# Machine-learning estimates for possibly hypothetical materials

Calculations on amorphous Y51S43Sc6 oxynitride with 40% N with an ML model of a learned potential yield a density ρ of 4.53 g/cm^3.
Calculations on Rb2GaF5 [No. 123] with ML-r2SCAN yield a G of 13.5 GPa.
Calculations on C2/m NiPS3(001) with an I4/mmm Mn2Au(110) overlayer with ML-r2SCAN+rVV10 (remark: this method failed a lab check) yield an ideal work of separation of 0.91 J m-2.
With ML-HSE06, we obtain for Ge_Sb in half-Heusler YNiSb (remark: further charges may be stable) a (0/1−) defect level above the top of the valence band of 0.02 eV.
Calculations on Mg2Ta3NbC6 [C2/m] with ML-r2SCAN yield an E_f of -0.40 eV atom⁻¹.
With ML-HSE06+SOC, we obtain for the junction between AlxGa1−xAs (x = 0.125) and GaAs on a (110) GaAs substrate (remark: this method failed a lab check) a ΔEc (GaAs relative to Al0.125Ga0.875As) of -0.07 eV.
Calculations on HfGeO4 [No. 14] with ML-r2SCAN yield an E_f of -2.80 eV atom⁻¹.
Calculations on neutral v_N in Na3MoN3 [No. 7] (μ_N at the N-rich limit) with ML-r2SCAN yield a ΔEf of 2.44 eV.
Calculations on amorphous Si50Sr40Ta10 oxynitride with 14% N with an ML model of a learned potential yield a density ρ of 4.00 g/cm^3.
Calculations on KAgGeF6 [No. 62] with ML-r2SCAN yield a hole effective mass of 21.5 m_e.
Calculations on Co5Pd6Ge [Immm] with ML-r2SCAN yield a plasma frequency of 4.63 eV.
With ML-r2SCAN, we obtain for Ti0.6Sr0.34Ta0.06O1.69 glass (remark: a learned potential made the glass) a low-frequency dielectric constant of 19.9.